Output of a DFT surrogate for materials that may not exist (not simulated directly).

Compound & Symmetry & Method & Estimated band gap [eV] \\
\hline
Y4Bi8Ta3NbO28 & P2/m & ML-HSE06 & 3.00 \\
C8H5NO8U & C2/c & ML-HSE06 & 4.00 \\
KMgCdSbTe & Pnma & ML-HSE06+D3 & 1.39 \\
K$_3$ScIn$_2$O$_6$ & C2/c & ML-HSE06 & 4.23 \\